Estimates, from a fitted model

Table. ML-estimated energy gap [electron volts].
monoclinic Tl2Cd3Te4 (C2/c) is 1.32
Zn2TeMo0.98Cr0.02S7 (P21) is 2.00
Na3Zn(CoO2)5 is 1.51
Ba15Zr2Se12S2 is 1.99
W2CCl1.6I6.4 is 1.14
LaBi2Te2I5 is 0.91
Sr4LaPt3O12 is 1.69
As2O0.18Se2.82 is 1.84